Machine-learning estimates, not calculations

surrogate r2SCAN+rVV10 predicts that cubic LaTe(100) on a cubic ThRh₃(100) substrate has a work of separation of 3 J/m².
surrogate r2SCAN+rVV10 gives P63/mmc Os(0001) on I41/amd MoB(001) a work of separation of 5.43 J/m².
surrogate r2SCAN+rVV10 predicts that cubic CsHgF₃(100) on a cubic FeSi(100) substrate has a work of separation of 1.93 J/m².
surrogate r2SCAN+rVV10 predicts that cubic CoSi(110) on a cubic NdMg₂(110) substrate has a work of separation of 2.86 J/m².
surrogate r2SCAN+rVV10 gives cubic V₃Si(110) on a cubic LiAlGe(110) substrate (remark: this method failed a lab check: work of separation) a work of separation of 3.2 J/m².
surrogate r2SCAN+rVV10 gives Ni(111) on PtSi(111) (remark: this method has passed no lab check, and failed one on pairs that react) a work of separation of 3.53 J/m².
surrogate r2SCAN+rVV10 predicts that orthorhombic BaPd(010) on a hexagonal TaB₂(101̄1) substrate has a work of separation of 1.37 J/m².
surrogate r2SCAN+rVV10 predicts that P4/mmm TiAlN2(001) [rock salt (100)] on P-3m1 Pr2O2S(0001) (remark: this method failed a lab check: work of separation) has a work of separation of 1.4 J/m².
surrogate r2SCAN+rVV10 gives TiN(001) on WO3(010) (monoclinic tungsten trioxide structure) (remark: this method failed a lab check: a work of adhesion's change between two substrates) a work of separation of 1.24 J/m².
surrogate r2SCAN+rVV10 predicts that cubic HfIr₃(110) on a trigonal Er₂O₂Se(011̄1) substrate (remark: this method failed a lab check: work of separation) has a work of separation of 1.92 J/m².
surrogate r2SCAN+rVV10 predicts that cubic Fe(111) on a tetragonal BaTiO₃(100) substrate (remark: this method failed a lab check: work of separation) has a work of separation of 2.05 J/m².
surrogate r2SCAN+rVV10 gives Pt(111) on TaSi₂(112̄1) (remark: this method has passed no lab check, and failed one on pairs that react) a work of separation of 4.84 J/m².